# Estimates from a network trained on simulations

With ML-r²SCAN+rVV10 with HSE06 band edges, we obtain for a Co dopant on a Sb site in La3SbS6 (Cmc2_1, No. 36) (under the most favorable growth conditions for the defect) (remark: further charges may be stable) a defect formation energy at mid-gap of 1.0 eV.
Calculations on Ge on P's site in Li6PS5At (Cc) with ML-HSE06 (remark: further charges may be stable) yield a charge-state transition level (0/-) referenced to the VBM of 0.8 eV.
With ML-r2SCAN, we obtain for Fe7Ta3O15 (R32, No. 155) an enthalpy of formation of -2.1 eV atom⁻¹.
Calculations on ScAsS3 (R-3) with ML-PBEsol+U (remark: without LO-TO splitting) yield a highest phonon wavenumber at q = 0 (without LO–TO splitting) of 366 cm⁻¹.
Calculations on an AlAu/a-HfO2 gate stack, with 4.5 O/nm² at the interface with ML-r2SCAN (remark: a learned potential made the glass; this method failed a lab check) yield a metal gate effective work function of 3.9 eV.
With ML-r2SCAN, we obtain for CsPrCdTe3 (Cmcm, No. 63) a modulus of elasticity in shear of 11 GPa.
With ML-HSE06, we obtain for a F dopant on an O site in Bi2(SeO3)2(SeO4) (C2/c, No. 15) (remark: further charges may be stable) a charge-state transition level (0/-) referenced to the VBM of 3.2 eV.
With ML-r2SCAN, we obtain for a neutral vacant Ir site in NaSr3IrO6 (R-3c, No. 167) (Ir-rich) a defect formation enthalpy ΔHf of 4.7 eV.
With ML-r2SCAN, we obtain for Hf15S37C3 (C2/m) a bulk modulus of 28 GPa.
With ML-r²SCAN+rVV10 with HSE06 band edges, we obtain for the CuPd(110)/boron oxide (01−11) interface an n-SBH of 3.5 eV.
Calculations on CaGe2B2O8 (Pc) with ML-r²SCAN+rVV10 yield an estimated energy gap of 4.9 eV.
With ML-r2SCAN, we obtain for a (01-12)-oriented NiPd7Pt4 surface (P-3m1, No. 164) a work function φ of 5.2 eV.